# Values estimated by a neural network for known or invented materials

Compound & Method & Remark & Valence-band offset (first layer minus the second layer) [eV] \\
\hline
In0.4375Ga0.5625As/In0.5625Al0.4375As0.875Sb0.125 heterostructure grown on GaP(001) & ML-HSE06 + SOC & this method failed a lab check & 0.0 \\
Ge/Si0.3125Ge0.6875 heterostructure grown on Si0.21875Ge0.78125(110) & ML-HSE06 + SOC & this method failed a lab check & 0.3 \\
In0.5Ga0.5As/Hg0.25Zn0.1875Mg0.5625S on InP(001) & ML-HSE06 + SOC & this method failed a lab check & 1.4 \\
Zn0.375Cd0.625Se/In0.4375Al0.1875Ga0.375As0.6875Sb0.3125 heterostructure grown on GaAs(001) & ML-HSE06 + SOC & this method failed a lab check & -1.2 \\
MgS0.5Se0.5/In0.625Al0.375As heterostructure grown on InP(110) & ML-HSE06 + SOC & this method failed a lab check & -1.9 \\
AlAs0.875Sb0.125/In0.3125Al0.1875Ga0.5P heterostructure grown on GaAs0.25P0.75(110) & ML-HSE06 + SOC & this method failed a lab check & 0.4 \\
In0.3125Ga0.6875As/In0.625Ga0.375As0.6875Sb0.3125 on In0.8125Al0.1875P(001) & ML-HSE06 + SOC & this method failed a lab check & -0.5 \\
In0.3125Ga0.6875As0.75Sb0.25/Al0.125Ga0.875P heterostructure grown on GaSb(001) & ML-HSE06 + SOC & this method failed a lab check & 0.2 \\
Si0.9375Sn0.0625/Si0.5Ge0.5 heterostructure grown on Ge(001) & ML-HSE06 + SOC & this method failed a lab check & -0.2 \\
AlP/Al0.125Ga0.875N heterostructure grown on In0.125Ga0.875N(0001) & ML-HSE06 + SOC & this method failed a lab check & 0.3 \\
Hg0.6875Zn0.1875Cd0.125Te/MgTe heterostructure grown on CdTe(110) & ML-HSE06 + SOC & this method failed a lab check & 1.0 \\
Al0.1875Ga0.8125N/In0.25Al0.75N on In0.125Al0.875N(10−10) & ML-HSE06 + SOC & this method failed a lab check & 0.0 \\
Cd0.4375Mg0.5625S/Al0.25Ga0.75As on GaAs(001) & ML-HSE06 + SOC & this method failed a lab check & -1.9 \\
In0.8125Al0.1875As0.5P0.5/InAs0.4375P0.5625 heterostructure grown on InP(001) & ML-HSE06 + SOC & this method failed a lab check & -0.1 \\
Si0.875Sn0.125/In0.8125Al0.0625Ga0.125As heterostructure grown on InP(001) & ML-HSE06 + SOC & this method failed a lab check & 0.1 \\
AlAs0.6875Sb0.3125/In0.1875Ga0.8125As heterostructure grown on Zn0.625Cd0.375Se(001) & ML-HSE06 + SOC & this method failed a lab check & -0.2 \\
AlP0.625Sb0.375/Al0.625Ga0.375As heterostructure grown on GaAs(001) & ML-HSE06 + SOC & this method failed a lab check & 0.3 \\
In0.5625Al0.4375As/Si0.375Ge0.625 heterostructure grown on InAs(001) & ML-HSE06 + SOC & this method failed a lab check & -0.7 \\
GaAs0.375Sb0.625/CdS0.1875Se0.8125 heterostructure grown on Zn0.125Cd0.875Se(001) & ML-HSE06 + SOC & this method failed a lab check & 1.4 \\
Al0.0625Ga0.9375As0.5625Sb0.4375/In0.8125Ga0.1875As0.1875P0.8125 heterostructure grown on InP(001) & ML-HSE06 + SOC & this method failed a lab check & 0.6 \\
Al0.375Ga0.625P0.5Sb0.5/Al0.5Ga0.5As0.6875P0.3125 heterostructure grown on Ge(110) & ML-HSE06 + SOC & this method failed a lab check & 0.7 \\
Zn0.25Cd0.75Se/AlSb heterostructure grown on Al0.125Ga0.875Sb(001) & ML-HSE06 + SOC & this method failed a lab check & -1.1 \\
Zn0.1875Cd0.8125Se/In0.0625Al0.6875Ga0.25As0.5625Sb0.4375 heterostructure grown on In0.375Ga0.625As(001) & ML-HSE06 + SOC & this method failed a lab check & -1.0 \\
Si0.75Ge0.15625Sn0.09375/Si0.875Sn0.125 heterostructure grown on Si0.875Sn0.125(001) & ML-HSE06 + SOC & this method failed a lab check & 0.0 \\